Estimates, from a fitted model

Each compound, then its ML-estimated bulk modulus [GPa]
Cd0.9Zn0.1I2 17.0
orthorhombic Rb2CsAs0.1P0.9 (space group C222_1) 15.4
B0.67C0.3N0.7 262
tetragonal Y0.5Pr0.5PO4 (space group I4_1/amd) 131
Ta0.5Rh0.5 244
SnTa6Se8 93
Al6P 81
CoAs2.19N0.73 154
HCo 196
Ni0.95Pd0.05Sb2 102
As1.4P0.6O3 19.2
CaHfTaO 130
Ta0.85V0.15Sr1.17S3 66
SSb 26.8
Te0.89Os3NiSb12.02 95
CoAlP 149
V2Zn2BaO8 61
In2TeI 24.1
Fe0.998Ca0.002CO3 117
Ge2TiIr5O2 251
cubic Mg3B2Si3O12 (space group Ia-3d) 154
HoH2Cl0.98Br0.02O2 70
Ni2B3 244
OGe2 43.3